* Hf-terminated HfB2(0001) (aluminium diboride structure) covered by Ta(110): ML-r2SCAN+rVV10 (remark: this method failed a lab check) interfacial cleavage energy 4.9 J/m2
* amorphous iron-cobalt-aluminum-boron (54 at.% Fe, 18 at.% Co, 16 at.% Al and 12 at.% B): ML-r²SCAN (remark: a learned potential made the glass) energy of formation ΔE_f 0.0 eV per atom
* CaSc2Ge2 (space group P-3m1), Sc and Ge on each other's sites, charge: 0: ML-r²SCAN antisite pair formation energy (nearby sites) 4.3 eV
* InPS4 (space group I-4), Sc on In's site: ML-r2SCAN with HSE06 band edges (remark: further charges may be stable) (-/0) thermodynamic transition level above the valence band edge 3.1 eV
* Ge0.875Si0.125/AlSb0.125As0.875, strained to Si0.875Ge0.125 (110): ML-HSE06 + spin-orbit coupling (remark: this method failed a lab check) valence-band offset (first layer minus the second layer) 0.8 eV
* non-crystalline gallium-carbon-hydrogen (16 at.% Ga, 52 at.% C and 32 at.% H, ρ = 1.864 g/cm³): ML-r2SCAN+rVV10 (remark: a learned potential made the glass) Young's modulus of elasticity 104 GPa
* TaV2Mo (space group P4/mmm): ML-r²SCAN bulk modulus K 203 GPa
* tetragonal BaInI2F (space group P4/nmm): ML-r²SCAN G 8 GPa
* YRh2(110) contact on Bi2GeTe4(0001): ML-r2SCAN+rVV10 with HSE06 band edges (remark: this method failed a lab check) n-type SBH -0.1 eV
* tetragonal TiPd8 (space group I4/mmm): ML-PBEsol + spin-orbit coupling ρ(300 K) 13 μΩ-cm
* non-crystalline Hf-Y-Ti-O (cation ratio Hf:Y:Ti = 47:30:23): ML-r²SCAN (remark: a learned potential made the glass) total dielectric constant (electronic + ionic) 21
* GaAu3Se5 (space group C2/m): ML-r²SCAN estimated band gap 0.0 eV
* hexagonal Co(0001) grown on Sc2O3(110): ML-r2SCAN+rVV10 (remark: this method failed a lab check) work of separation (WoS) 1.4 J/m2
* Ta3Rh on amorphous Al2O3: ML-r²SCAN (remark: a learned potential made the glass) unrelaxed work of adhesion 2.8 J/m2
* KBr(001) (rock salt structure) covered by Ni(111): ML-r2SCAN+rVV10 with HSE06 band edges n-type SBH 2.2 eV
* Y3Al5O12 (space group Ia-3d), Mg on Y's site, in the growth that favours it most: ML-r2SCAN with HSE06 band edges (remark: further charges may be stable) defect formation enthalpy with the Fermi energy at midgap 0.8 eV